# Predictions of a model fitted to DFT for materials that may not exist (not simulated directly)

Calculations on triclinic PtZrTeS6 (space group P1) with ML-r2SCAN+rVV10 yield a predicted smallest direct gap of 1.17 eV.

Calculations on monoclinic K2TiSn6O15 (space group P21) with ML-DFT-r2SCAN yield a predicted smallest direct gap of 2.80 eV.

With ML-GW (G₀W₀@r2SCAN), we obtain for triclinic PtB2S4O16 (space group P-1) a predicted smallest direct gap of 6.21 eV.

With ML-r2SCAN+U, we obtain for KNaPuCl6 (space group P-31c) a predicted smallest direct gap of 1.68 eV.